Estimated by a model fitted to DFT

| formula | symmetry | system | method | remark | transition level (2+/0) above Ev [eV] |
|---|---|---|---|---|---|
| 3C-SiC | F-43m | B on C's site next to Be on Si's site | ML-estimated HSE | shallow levels aren't counted | 0.46 |